TiTaSiOx glass (Ti:Ta:Si = 49:29:22) by ML-r2SCAN with HSE06's shift (remark: a learned potential made the glass; this method failed a lab check) -> predicted Tauc gap 4.32 eV
K6Si2O7 [P2_1/c], As atom occupying an O lattice site (As_O), under the most favorable growth conditions for the defect by ML-r2SCAN with HSE06 band edges (remark: further charges may be stable) -> formation energy with Fermi level in mid gap 2.17 eV
P63/mmc C(0001) on Pn-3m SiC2N4(100) by ML-r2SCAN+rVV10 with HSE06 band edges (remark: this method failed a lab check) -> electron barrier 2.01 eV
crystalline V3Ca on top of a-HfO2, interfacial oxygen 2 nm⁻² by ML-r²SCAN (remark: a learned potential made the glass; this method failed a lab check) -> effective work function 3.39 eV